# Machine-learning estimates for materials that may not exist

ML-r2SCAN+D3 run on a-As0.28Sb0.22Se0.5 (remark: a learned potential made the glass) finished: energy of formation per atom = -0.08 eV atom⁻¹
ML-DFT (r2SCAN) run on amorphous SiO2/HfO2 with a mixed-oxide dipole layer (75% Sm, 25% Ta) (remark: a learned potential made the glass; this method failed a lab check; the HfO2 is largely crystalline) finished: Vth shift = -0.357 V
ML-r2SCAN+rVV10 run on a-Si0.31As0.16Te0.13Se0.4 (remark: a learned potential made the glass) finished: ΔE_form = -0.19 eV atom⁻¹
ML-RPBE run on (110)-oriented NbAl4 surface [Imma] finished: RPBE adsorption energy of S = -1.86 eV